1. Ti10Se6C (P-31m), neutral vacancy on the C sublattice, C-rich limit: ML-r²SCAN formation energy 2.0 eV
2. InAsSe4 (I-4), Mo dopant on an As site: ML-DD-RSH-CAM (remark: further charges may be stable) transition level above valence band (0/-1) 1.6 eV